Estimates, from a fitted model

For each compound: ML-estimated total thermal conductivity [W/m·K]; ML-estimated bulk modulus [GPa]; ML-estimated enthalpy of formation [eV/at.]
gallium tin telluride (GaSnTe3) = 0.74, 30.2, -0.31
cesium bismuth oxide (CsBiO2) = 1.10, 24.2, -1.44
strontium erbium cobalt oxide (Sr4ErCo3O10) = 2.13, 122, -2.50
zirconium hafnium oxide (Zr0.3Hf0.7O2) = 5.1, 187, -3.86
RbBi0.8Au0.2Cl4 = 0.448, 14.3, -1.36
gadolinium aluminum oxide (Gd3AlO6) = 3.06, 145, -3.74
SrGa2GeS6 = 1.01, 43.6, -1.14
KTeAsS3 = 0.95, 16.7, -0.51
Gd(FeSb3)4 = 1.74, 91, -0.22
Mo0.81W0.19S0.62Se1.38 (P-6m2) = 21.1, 52, -0.81
Rb3Na9P4S16 = 0.95, 23.0, -1.12
tin ditelluride = 1.66, 29.0, -0.21
Nd0.01Dy0.99VO4 (I41/amd) = 7.8, 131, -3.19
zinc cadmium telluride (Zn0.88Cd0.12Te) = 4.11, 48.8, -0.59
zirconium vanadium silicide (Zr0.2V0.8Si2) (P6222) = 18.2, 162, -0.45
LiH3Cl4 = 1.32, 11.4, -1.05
copper chromium tin sulfide (CuCr1.56Sn0.44S4) = 1.60, 87, -0.74
AgFS2 = 1.00, 25.4, -0.57
Na2GaCoF8 = 1.87, 53, -2.73
K2GeP2 = 2.15, 23.0, -0.49
LuNO3 = 2.45, 77, -1.93
EuIn2Si2AgO9 = 3.54, 148, -2.54
CuISCl2 = 1.01, 20.1, -0.36
GeTeAs = 2.13, 31.2, -0.13
potassium silver iodide (KAg2I3) = 0.187, 13.1, -0.76
magnesium rhenium chloride (MgRe3Cl14) = 1.30, 15.0, -0.98
LaLiNa2Al2O6 = 1.78, 88, -3.00
Sr2Tm2CdGeSe8 = 0.68, 45.6, -1.57
Re3O4Cl (P-1) = 4.27, 48.0, -1.37
Sr2Ge0.56Si0.44 = 0.75, 31.3, -0.52
holmium palladium oxide (Ho1.98Pd0.02O3) = 8.3, 152, -3.90
KAs4F13 = 0.95, 13.8, -2.33